According to ML-r²SCAN, AlInAsAu<sub>6</sub>Se<sub>3</sub> (P6<sub>3</sub>/mmc) has a reflectance at 650 nm of 47.6 %.
At the ML-r²SCAN level, BaPdGa<sub>3</sub> (Cmcm) shows a reflectance at 650 nm of 63.6 %.
According to ML-r²SCAN, Mn<sub>3</sub>SnBi (R-3m) has a reflectance at 650 nm of 55.6 %.
At the ML-r²SCAN level, La<sub>2</sub>RhAu<sub>3</sub>Ge<sub>4</sub> (P-4m2) shows a reflectance at 650 nm of 52.6 %.
At the ML-r²SCAN level, SrCu<sub>2</sub>P<sub>2</sub> (I4/mmm) shows a reflectance at 650 nm of 43.9 %.
According to ML-r²SCAN, CaAg4P3 (P4/mmm) has a reflectance at 650 nm of 28.9 %.
At the ML-r²SCAN level, Ba<sub>2</sub>MgIn<sub>4</sub>Au<sub>3</sub> (P-4m2) shows a reflectance at 650 nm of 61.3 %.
At the ML-r²SCAN level, La<sub>4</sub>TiZn<sub>5</sub> (P4/mmm) shows a reflectance at 650 nm of 60.3 %.
According to ML-r²SCAN, Ca<sub>3</sub>RhIn<sub>2</sub>SiGe<sub>2</sub> (Amm2) has a reflectance at 650 nm of 52.7 %.
According to ML-r²SCAN, AuIn<sub>3</sub>Ge<sub>2</sub>S<sub>8</sub> (R3m) has a reflectance at 650 nm of 28.7 %.
At the ML-r²SCAN level, TiZnGa10S16 (F-43m) shows a reflectance at 650 nm of 17.5 %.
At the ML-r²SCAN level, Sr<sub>3</sub>Au<sub>4</sub>Ga<sub>4</sub> (Immm) shows a reflectance at 650 nm of 66.5 %.
According to ML-r²SCAN, Mg<sub>6</sub>Ir<sub>3</sub>Zn (C2/m) has a reflectance at 650 nm of 51.6 %.
At the ML-r²SCAN level, AgNi<sub>5</sub>Te<sub>8</sub> (F-43m) shows a reflectance at 650 nm of 57.0 %.
At the ML-r²SCAN level, HfTiMg2Si4 (R-3m) shows a reflectance at 650 nm of 52.3 %.
At the ML-r²SCAN level, ErAgSi (P-62m) shows a reflectance at 650 nm of 46.8 %.